| crystal | space group | system | method | remark | result |
|---|---|---|---|---|---|
| a-Ge₀.₅₁Si₀.₂₅Te₀.₁₆Se₀.₀₈ | - | - | ML-r²SCAN+rVV10 | a learned potential made the glass | ΔE_f 0.1 eV per atom |
| Fe2Co2Ni | Immm | Fe and Ni on each other's sites, charge: 0 | ML-r2SCAN | - | close anti-site pair energy 0.0 eV |
| monolayer BiOI on Cu3Au(111) | - | - | ML-r²SCAN+rVV10 with HSE06 band edges | this method failed a lab check | Schottky barrier height for electrons -0.5 eV |
| MnPd₉Te₂ | #123 | - | ML-r2SCAN | - | shear modulus of elasticity 40 GPa |
| W₃Au₂N₂ | #194 | - | ML-r²SCAN, quasi-harmonic to first order | - | mean linear thermal expansion coefficient at 300 K from r2SCAN 7 10⁻⁶/K |
| Ba₆Y₄Ag₄Sn₉Pt₁₂ | #147 | - | ML-r2SCAN | - | ΔH_f -0.9 eV per atom |
| interface between TiCu₂Al and ZnO(0001̄) | - | - | ML-r2SCAN | - | interfacial energy per unit area (γ_int) -1.9 J/m^2 |
| monolayer α-In2Se3 (octahedral In down) on Nb(110) | - | - | ML-r²SCAN+rVV10 | - | unrelaxed work of adhesion 5.9 J/m^2 |